Values estimated by a neural network (not calculations)

[ML-r²SCAN+rVV10] BL VOsTe₄ (remark: this method failed a lab check): work of separation = 0.373 J/m²